ML estimates for real and hypothetical materials.

[ML-r2SCAN] PtSnCS (Pm3̄m): electrical resistivity at 300 K = 39 μΩ cm
[ML-r2SCAN+rVV10] ScBiTe₂ (R3̄m), (123̄8) face: work function Φ = 4.5 eV
[ML-r2SCAN+rVV10] 1L α-In₂Se₃ (octahedral In down) supported on Mo (110): unrelaxed work of adhesion = 5.2 J/m²
[ML-HSE06] copper molybdate (CuMoO₄) (Cmcm), neutral V_O defect, at the O-rich extreme: E_f = 3.0 eV